# Estimates from a network trained on simulations for real and hypothetical materials

Calculations on Pd3RhY4 (space group Pmm2, #25) with ML-r²SCAN yield a shear modulus of elasticity of 27.6 GPa.